compound & space group & case & functional & remark & result \\
\hline
orthorhombic CuNiB & Pnma & - & ML-DFT-r2SCAN & - & ΔH$_{f}$ -0.10 eV/atom \\
AgMg(110) on N-ended Ta2N(0001) (ε-Fe2N structure) & - & - & ML-r²SCAN+rVV10 & this method failed a lab check & interface separation energy 1.76 J/m² \\
Pt$_{3}$In/InGaP$_{2}$(001) interface & - & - & ML-DFT-r2SCAN & - & areal energy density of the interface 0.08 J/m² \\
amorphous P47Ta30Al23 oxide & - & - & ML-r²SCAN+rVV10 & a learned potential made the glass & energy of formation from the elements -2.78 eV/atom \\
ScPS$_{4}$ in bilayer form & - & - & ML-r²SCAN+rVV10 & this method failed a lab check & separation energy per unit area 0.229 J/m² \\
orthorhombic Sb$_{2}$PbS$_{4}$ & Cmcm & - & ML-DFT-r2SCAN & - & shear modulus 19.3 GPa \\
orthorhombic Y$_{2}$PtSe(001) surface & Cmcm & - & ML-r²SCAN+rVV10 & - & work function Φ 3.30 eV \\
La$_{2}$BiO$_{2}$(101) [I4/mmm]/LaBr$_{3}$(10$\bar{1}$0) [P6$_{3}$/m] & - & - & ML-r²SCAN+rVV10 with HSE06 band edges & this method failed a lab check & electron Schottky barrier 0.66 eV \\
P21/c NdSe2(100) on F-43m GaAs(100) & - & - & ML-r²SCAN+rVV10 with HSE06 band edges & 4f levels left out & barrier height for holes going from NdSe$_{2}$ to GaAs -0.52 eV \\
orthorhombic K$_{2}$Tl$_{3}$AgO$_{3}$ & P2$_{1}$2$_{1}$2$_{1}$ & - & ML-r²SCAN+rVV10 & - & effective mass (holes) 1.71 m_0 \\
cubic Cu$_{6}$NiO$_{8}$ & Fm$\bar{3}$m & interchange of one Cu atom and one Ni atom, charge: 0 & ML-DFT-r2SCAN & - & swap energy ΔE$_{swap}$ for two nearby atoms 0.94 eV \\
Ru & P63/mmc & dilute Se solute & ML-DFT-r2SCAN & - & heat of solution ΔH$_{sol}$ from the pure element 1.92 eV \\
Rh8SeS7Cl7F & Cc & temperature: 300 & ML-r²SCAN+D4 & - & isotope-pure κ$_{ph}$ at room temperature, averaged over directions (BTE, r2SCAN) 6.8 W/(m K) \\
YAs/AlSb(110) interface & - & - & ML-DFT-r2SCAN & - & areal energy density of the interface 0.67 J/m² \\
orthorhombic Zn$_{2}$InAs$_{3}$ & Imm2 & - & ML-DFT-r2SCAN & - & Drude plasma energy ħΩ_p 2.45 eV \\
a-Si–Al–Y–O–N (20.1 at.% Si, 10.2 at.% Al, 9.1 at.% Y, 43.6 at.% O and 17 at.% N) & - & - & ML-DFT-HSE06 & a learned potential made the glass & predicted band gap including tail states 4.54 eV \\
In(101) coating on SnO$_{2}$(110) & - & - & ML-r²SCAN+rVV10 with HSE06 band edges & - & electron Schottky barrier -0.49 eV \\
a-SbSe (atomic ratio Sb:Se = 33:67) & - & - & ML-r²SCAN+D3 & a learned potential made the glass & form. energy -0.12 eV/atom \\
orthorhombic Nb$_{2}$Ni$_{3}$(110) surface & Immm & - & ML-RPBE & - & E$_{ads}$ of CO (RPBE) -1.89 eV \\
monolayer WSSe (S side down)/Os(0001) interface & - & - & ML-r²SCAN+rVV10 & - & unrelaxed separation energy per unit area 1.36 J/m² \\
tetragonal CaSr$_{3}$Ti$_{4}$O$_{12}$ & P4/mmm & interchange of one Ca atom and one Sr atom, charge: 0 & ML-DFT-r2SCAN & - & swap energy ΔE$_{swap}$ for two nearby atoms 0.14 eV \\
P63/mmc BN(0001) on R-3m RbNdO2(10-14) & - & - & ML-r²SCAN+rVV10 with HSE06 band edges & 4f levels left out & barrier height for holes going from BN to RbNdO$_{2}$ -1.98 eV \\
junction between ZnSe$_{1-x}$Te$_{x}$ (x = 0.5) and In$_{0.375}$Al$_{0.625}$As$_{0.875}$Sb$_{0.125}$, (001) orientation, at the in-plane lattice constant of InP & - & - & ML-HSE06 + SOC & this method failed a lab check & barrier height for electrons going from ZnSe$_{0.5}$Te$_{0.5}$ to In$_{0.375}$Al$_{0.625}$As$_{0.875}$Sb$_{0.125}$ -0.23 eV \\